cubic strontium zirconium oxide (Sr6ZrO8) in Fm-3m, #225; ML-r2SCAN meta-GGA; electronic polarizability αe: 27 Å³ per formula unit
triclinic BaCoW2O8 in P-1, #2; ML-HSE06 hybrid DFT; electronic polarizability αe: 20 Å³ per formula unit
trigonal lead niobium oxide (Pb4Nb2O9) in P-3c1, #165; ML-HSE06 hybrid DFT; electronic polarizability αe: 35 Å³ per formula unit
triclinic Ni2Al13Ti3Tm6S32 in P-1, #2; ML-HSE06 hybrid DFT; electronic polarizability αe: 85 Å³ per formula unit
monoclinic strontium nickel lead oxide (SrNi2Pb2O7) in Cm, #8; ML-HSE06 hybrid DFT; electronic polarizability αe: 22 Å³ per formula unit
hexagonal calcium manganese oxide (Ca5Mn3O13) in P63/m, #176; ML-r2SCAN and HSE06; electronic polarizability αe: 32 Å³ per formula unit
LiAlCr4S8 in F-43m; ML-r2SCAN and PBEsol+U; electronic polarizability αe: 42 Å³ per formula unit
cubic Cs2MgFeC6As6 in Fm-3m, #225; ML-r2SCAN meta-GGA; electronic polarizability αe: 48 Å³ per formula unit
monoclinic strontium aluminum selenide (SrAl4Se7) in Pc, #7; ML-r2SCAN and r2SCAN+rVV10; electronic polarizability αe: 42 Å³ per formula unit
monoclinic zirconium titanium iridium arsenide (ZrTiIr2As2) in Pm, #6; ML-HSE06 hybrid DFT; electronic polarizability αe: 22 Å³ per formula unit
monoclinic sodium erbium bromide (NaErBr4) in P2/c, #13; ML-r2SCAN and r2SCAN+rVV10; electronic polarizability αe: 18 Å³ per formula unit
orthorhombic MgCuGe3N5 in Cmcm, #63; ML-r2SCAN meta-GGA; electronic polarizability αe: 18 Å³ per formula unit